Estimated by a model fitted to DFT

Crystal	Symmetry	System	Functional	Remark	Result
zinc oxide	-	Na_Zn-Zr_Zn associate	surrogate HSE06	-	binding energy (positive if they attract) (Na_Zn(-1) + Zr_Zn(+2) → Na_Zn–Zr_Zn(+1)) 1.06 eV
cubic yttrium oxide	-	C_O-La_Y associate	ML-predicted HSE06	-	binding energy (positive if they attract) (C_O(-2) + La_Y(0) → C_O–La_Y(-2)) 0.14 eV
HZO	Pc, monoclinic	F_O-Li_i associate, an ordered alloy	estimated HSE06	shallow levels aren't counted	transition level above valence band (0/-2) 5.18 eV
hafnium oxide	P21/c, monoclinic	copper hopping between interstitial positions, monoclinic, q = -1	surrogate HSE06	-	migration barrier 2.05 eV
β-gallium oxide	-	Be_Ga-Mo_Ga associate	surrogate HSE06	-	binding energy (positive if they attract) (Be_Ga(-1) + Mo_Ga(+1) → Be_Ga–Mo_Ga(0)) 0.55 eV
Y3Al5O12	Ia-3d	Ga migration by the vacancy mechanism, garnet, on O's site, paired with a vacancy of O, charge +1	ML-predicted HSE06	-	migration barrier 2.65 eV
rhombohedral perovskite lanthanum aluminate	-	Fe_La-V_La associate	surrogate HSE06	-	binding energy (positive if they attract) (between neutral defects) 0.88 eV
4H-silicon carbide	P63mc, hexagonal	Au_Si-S_C associate	ML-HSE06	-	binding energy (positive if they attract) (between neutral defects) 5.51 eV
alpha-SnO	P4/nmm	Ga on Sn's site next to interstitial Na	ML-predicted HSE06	-	binding energy (positive if they attract) (Ga_Sn(-1) + Na_i(+1) → Ga_Sn–Na_i(0)) 0.42 eV
gallium arsenide	-	Cl_As-N_As associate	ML-HSE06	-	binding energy (positive if they attract) (Fermi level at mid-gap) 0.16 eV
aluminum nitride	-	manganese hopping between interstitial positions, q = 0	estimated HSE06	-	migration barrier 1.22 eV
aluminum arsenide	-	palladium hopping between interstitial positions, q = 0	ML-predicted r2SCAN	-	migration barrier 0.5 eV
gallium nitride	-	Ca_Ga-Ge_Ga associate	ML-estimated HSE06	shallow levels aren't counted	transition level above valence band (+1/0) 0.18 eV
zirconia	P42/nmc, tetragonal	manganese hopping between interstitial positions, tetragonal, q = 0	surrogate r2SCAN	-	migration barrier 1.61 eV
boron nitride	F-43m, cubic	Be_B-Cl_i associate	surrogate HSE06	shallow levels aren't counted	transition level above valence band (0/-1) 4.67 eV
bixbyite indium oxide	Ia-3, cubic	Hf_In-Sr_In associate	estimated HSE06	-	binding energy (positive if they attract) (Hf_In(+1) + Sr_In(-1) → Hf_In–Sr_In(0)) 0.53 eV